Neural-network predictions (not first-principles results).

Formula & Space group & Case & Functional & Remark & Result \\
\hline
fcc Rh & - & Pd at infinite dilution & ML-r2SCAN & - & heat of solution from its element 0.3 eV \\
ScDyB$_{3}$ & Cmcm & - & ML-r2SCAN & - & bulk modulus 148 GPa \\
Ta$_{0.35}$Sb$_{0.22}$Se$_{0.21}$S$_{0.22}$ glass & - & - & ML-r2SCAN & a learned potential made the glass & static dielectric constant 21 \\
LiTaRe4 & F-43m & (331) surface & ML-r²SCAN+rVV10 & - & surface energy 3.2 J/m2 \\
K$_{5}$VSe$_{4}$F$_{2}$ & Amm2 & - & ML-r2SCAN & - & bulk modulus 19 GPa \\
Ca$_{2}$Ti$_{10}$AlPd$_{4}$Rh$_{8}$ & Pmmm & - & ML-r2SCAN & - & bulk modulus 127 GPa \\
SrGa$_{2}$Ge$_{2}$O$_{8}$ & P2$_{1}$/c & Si-on-Ga substitution & ML-HSE06 & further charges may be stable & transition level above valence band (+1/0) 4.9 eV \\
La$_{3}$Al$_{3}$Cr$_{9}$Mo$_{3}$Ru$_{7}$ & P$\bar{3}$m1 & - & ML-r2SCAN & - & formation energy -0.1 eV/atom \\
MnIn$_{2}$Ti$_{2}$S$_{6}$ & C2/m & (110) surface & ML-r2SCAN & - & work function 4.6 eV \\
MnSiTe$_{3}$ & R$\bar{3}$ & (01$\bar{1}$2) surface & ML-r2SCAN & - & surface energy 0.2 J/m2 \\
tin monosulfide monolayer in contact with titanium diselenide & - & - & ML-r²SCAN+rVV10 & - & unrelaxed work of separation 0.4 J/m² \\
ordered In$_{2}$CSe$_{0.5}$S$_{0.5}$ & I$\bar{4}$ & single C ↔ S site swap, charge: 0 & ML-r2SCAN & - & energy to exchange two nearby atoms 3.0 eV \\